- trigonal Ni₃ZnSe₄ [P3̄]: ML-r²SCAN+rVV10 predicted energy band gap 0.00 eV
- tetragonal PtPd₂LaSe [P4mm]: ML-DFT-r2SCAN predicted energy band gap 0.00 eV
- tetragonal Cd₂TlRbO₄ [I4/mmm]: ML-DFT-r2SCAN predicted energy band gap 0.28 eV
- rhombohedral Hf₂InO₄ [R3̄m]: ML-DFT-r2SCAN predicted energy band gap 0.00 eV
- orthorhombic Pt₆Ni₅Mo [Cmmm]: ML-DFT-r2SCAN predicted energy band gap 0.00 eV
- Mg4AgSn12 [P-31m]: ML-DFT-r2SCAN predicted energy band gap 0.00 eV
- Y4Ti4GeP3 [Cmmm]: ML-DFT-r2SCAN predicted energy band gap 0.00 eV
- triclinic CaNi₈Co₃As₈O₃₂ [P1]: ML-r²SCAN+U predicted energy band gap 2.92 eV
- orthorhombic Pr₂Ca₆Fr₉H₂₇ [Pmn2₁]: ML-r²SCAN+rVV10 (remark: 4f levels left out) predicted energy band gap 2.89 eV
- Ti4ZnCuPd2 [P2/c]: ML-DFT-r2SCAN predicted energy band gap 0.00 eV
- trigonal Bi₂TlO₆ [P3̄1m]: ML-r²SCAN+rVV10 predicted energy band gap 0.00 eV
- rhombohedral KGe₂As₃O₁₂ [R3̄c]: ML-r²SCAN+rVV10 predicted energy band gap 3.18 eV
- monoclinic C₄F₃Se₃O₄ [P2₁/c]: ML-r²SCAN+rVV10 predicted energy band gap 1.32 eV
- tetragonal Bi₂SrO₂F₄ [I4/mmm]: ML-r²SCAN+rVV10 predicted energy band gap 3.21 eV
- monoclinic Ir₅Te₄ [P2₁/c]: ML-DFT-r2SCAN predicted energy band gap 0.00 eV
- orthorhombic VNi₃Te₄W₆S₈ [Cmc2₁]: ML-DFT-r2SCAN predicted energy band gap 0.00 eV
- tetragonal MnCuAgF₆ [P4₂nm]: ML-r²SCAN+U predicted energy band gap 0.05 eV
- tetragonal AlMn₃Ti₂ [P4/mmm]: ML-DFT-r2SCAN predicted energy band gap 0.00 eV
- tetragonal BiAlRb [P4/nmm]: ML-DFT-r2SCAN predicted energy band gap 0.00 eV
- PC12H12 [C2/m]: ML-r²SCAN+rVV10 predicted energy band gap 3.14 eV
- monoclinic Pd₈V₂Sc [C2/m]: ML-DFT-r2SCAN predicted energy band gap 0.00 eV
- Cs3Mn2O8H [C2/c]: ML-DFT-r2SCAN predicted energy band gap 1.91 eV
- orthorhombic NiSc₃Ge₂ [Pnma]: ML-DFT-r2SCAN predicted energy band gap 0.00 eV
- tetragonal Cu₂Pd₄Mg₂B [I4/mmm]: ML-DFT-r2SCAN predicted energy band gap 0.00 eV